Learned estimates of DFT results for materials that may not exist:

crystal; space group; case; method; remark; result
Ni₆Mg₅Na₄P₂₀; Pmmm, orthorhombic; -; ML-r²SCAN; -; plasma energy ħω_p 2.03 eV
Ir(110)–ML α-In₂Se₃ (octahedral In down) interface; -; -; ML-r2SCAN+rVV10 with HSE06 band edges; this method failed a lab check; Schottky barrier Φn -0.27 eV
ZnY₂SiO₄ (010) surface; Pc, monoclinic; -; ML-r2SCAN+rVV10; -; ionization energy 3.69 eV
Sr0.5Pb0.5HfO3/SrZr0.25Sn0.75O3 on BaTi0.25Ge0.75O3(001); -; -; an ML model of a dielectric-dependent hybrid + spin-orbit coupling; this method failed a lab check; valence band step from the second layer to the first layer 1.51 eV
tetragonal NbP(001) on top of orthorhombic CaSO₄(100); -; -; ML-r2SCAN+rVV10; this method failed a lab check; ideal work of separation 0.90 J/m^2
ScInAg₂Te₄; I-4, tetragonal; indium on the silver site, optimal growth conditions for forming the defect; ML-r2SCAN+rVV10 with HSE06 band edges; further charges may be stable; formation energy with the Fermi level at midgap 1.13 eV
BaMnBeCoO5; P-421c; -; ML-HSE06; -; predicted band gap Eg 2.72 eV
Gd8Zr3Ti3S24; Cmme; -; ML-HSE06; -; electronic dielectric constant 7.93
Rh₅O₁₀As; P2/m, monoclinic; -; ML-G0W0 with spin-orbit coupling; -; predicted band gap Eg 1.06 eV
Fe7Co2S2; Imm2; -; ML-HSE06; -; predicted band gap Eg 0.00 eV
P-31m SrSb2O6(10-12) on F-43m ScPdSb(100); -; -; ML-r2SCAN+rVV10 with HSE06 band edges; -; valence band step from the substrate to the film -4.47 eV
orthorhombic BaH₂(100)/cubic SrTiO₃(100) heterointerface, lattice match 2; -; -; ML-r2SCAN+rVV10 with HSE06 band edges; -; valence band step from the substrate to the film 1.46 eV
ZrKRb₂SeClF₄ (001) surface; P4mm, tetragonal; from the bulk band edges; ML-HSE06; -; ionization energy 5.90 eV
amorphous W42S58; -; -; ML-r²SCAN; a learned potential made the glass; εs 14.3
Mn2Ni; Pbcn; -; ML-r²SCAN; -; mean linear CTE at 300 K 14.4 ppm/K
bilayer YCoTe6; -; -; ML-r2SCAN+rVV10; this method failed a lab check; W_sep 0.386 J/m^2